Estimates for ideal, clean interfaces

1. cubic Nb(110) deposited on hexagonal LaGa2(0001): ML-estimated r2SCAN+rVV10 separation work 3.4 J/m^2
2. rhombohedral LaAlO3(0001) deposited on cubic ZnS(110): ML-estimated r2SCAN+rVV10 separation work 0.85 J/m^2
3. tetragonal Co2B(110) deposited on cubic LaS(100): ML-estimated r2SCAN+rVV10 separation work 2.35 J/m^2
4. tetragonal In(101) deposited on cubic FeNi3(111): ML-estimated r2SCAN+rVV10 separation work 2.54 J/m^2
5. cubic NdCd(110) deposited on cubic Cu3NbS4(110): ML-estimated r2SCAN+rVV10 (remark: this method failed a lab check: work of separation) separation work 1.75 J/m^2
6. Pm-3n Mo3Si(100) on P63/mmc Zr2InN(0001): ML-estimated r2SCAN+rVV10 separation work 4.16 J/m^2
7. tetragonal Ta2Ni(101) deposited on cubic Li(110): ML-estimated r2SCAN+rVV10 separation work 2.22 J/m^2
8. hexagonal Co(10-10) deposited on cubic Cr(111): ML-estimated r2SCAN+rVV10 separation work 4.33 J/m^2
9. cubic TiC(100) deposited on cubic HoAuSn(110): ML-estimated r2SCAN+rVV10 (remark: this method failed a lab check: work of separation) separation work 2 J/m^2
10. Fm-3m Co2FeAl(111) on R-3m RbTmO2(0001): ML-estimated r2SCAN+rVV10 (remark: this method failed a lab check: work of separation) separation work 0.42 J/m^2
11. orthorhombic BaPd(111) deposited on cubic Si(111): ML-estimated r2SCAN+rVV10 (remark: this method failed a lab check: work of separation) separation work 2.17 J/m^2
12. cubic Nb3Sn(110) deposited on trigonal Te(10-10): ML-estimated r2SCAN+rVV10 (remark: this method failed a lab check: work of separation) separation work 3.76 J/m^2